ML-r2SCAN gives orthorhombic CsGdF4 (space group Pnma) (remark: without LO-TO splitting) a highest optical phonon frequency at Γ of 448 cm^-1. ML-r2SCAN gives the orthorhombic HfZnCo(031) surface (space group Imma) a surface energy γ of 2.13 J/m2. ML-RPBE predicts that the (110) surface of CaSiAs2 (space group I-42d) has a S adsorption energy (RPBE) of -0.87 eV. ML-r²SCAN+rVV10 gives amorphous Se26Sb31S43 (remark: a learned potential made the glass) an E_form of -0.12 eV per atom. ML-r2SCAN predicts that the tetragonal TaFe7Cu2(110) surface (space group I4/m) has a surface energy γ of 2.34 J/m2. ML-r2SCAN gives cubic Ti3TlC (space group Pm-3m) (remark: without LO-TO splitting) a highest optical phonon frequency at Γ of 606 cm^-1. ML-r²SCAN+rVV10 with HSE06 band edges gives a MgAg(100)/OsAl2(101) stack (remark: this method failed a lab check) an n-type barrier height of 0.80 eV. ML-r²SCAN+rVV10 predicts that rhombohedral Ba2In2SnBi4 (space group R-3m) has an estimated band gap of 0.00 eV.